Formula & Theory & Remark & Electron barrier height [eV] \\
\hline
hexagonal NbB2 (0001)/tetragonal InGaSb2 (100) [zincblende (110)] Schottky contact & ML-r2SCAN+rVV10 with HSE06 band edges & this method failed a lab check & -0.15 \\
tetragonal TiAl (110)/rhombohedral YOF (0001) Schottky contact & ML-r2SCAN+rVV10 with HSE06 band edges & this method failed a lab check & 1.95 \\